Estimated by a model fitted to DFT

| Formula | Space group | Case | Method | Remark | Result |
|---|---|---|---|---|---|
| In1 P1 | - | hafnium–tellurium complex (Hf_In–Te_P) | surrogate HSE06 | - | binding energy (positive if they attract) (Hf_In(+1) + Te_P(+1) → Hf_In–Te_P(+2)) -0.4 eV |
| Si | - | silver–gold complex (Ag_Si–Au_Si) | ML-predicted HSE06 | shallow levels aren't counted | transition level above valence band (0/-1) 0.69 eV |
| fluorite CaF2 | - | oxygen–titanium complex (O_F–Ti_Ca) | ML-HSE06 | shallow levels aren't counted | transition level above valence band (+1/0) 5.41 eV |
| bixbyite In2O3 | - | fluorine–manganese complex (F_i–Mn_i) | ML-HSE06 | shallow levels aren't counted | transition level above valence band (+3/+2) 0.73 eV |
| BN | F-43m | Cl migration by the vacancy mechanism, zinc-blende, on N's site, paired with a vacancy of N, charge -1 | estimated HSE06 | - | migration barrier 6.26 eV |
| wurtzite AlN | P63mc | As on N's site next to Mg on Al's site | surrogate HSE06 | - | binding energy (positive if they attract) (As_N(+2) + Mg_Al(0) → As_N–Mg_Al(+2)) 2.02 eV |
| Cd1 Te1 | - | bromine–nickel complex (Br_Te–Ni_Cd) | ML-estimated HSE06 | - | binding energy (positive if they attract) (Br_Te(+1) + Ni_Cd(0) → Br_Te–Ni_Cd(+1)) 0.08 eV |
| zinc-blende SiGe | F-43m | arsenic–carbon complex (As_Ge–C_Ge), an ordered alloy | ML-estimated HSE06 | shallow levels aren't counted | transition level above valence band (+1/0) 1.05 eV |
| monoclinic ZrO2 | P21/c | diffusion of zirconium-site cadmium via zirconium vacancies, 6- charge state | ML-estimated HSE06 | - | migration barrier 2.2 eV |
| rutile SnO2 | - | lithium–hydrogen complex (Li_Sn–H_i) | estimated HSE06 | - | binding energy (positive if they attract) (Li_Sn(0) + H_i(+1) → Li_Sn–H_i(+1)) 1.14 eV |
| wurtzite GaN | P63mc | Hf on Ga's site next to Sr on Ga's site | ML-HSE06 | shallow levels aren't counted | transition level above valence band (+1/0) 0.32 eV |
| HfZrO4 | Pc | As on Hf's site next to Zn on Hf's site, an ordered alloy | surrogate HSE06 | - | binding energy (positive if they attract) (As_Hf(-1) + Zn_Hf(-2) → As_Hf–Zn_Hf(-3)) 0.11 eV |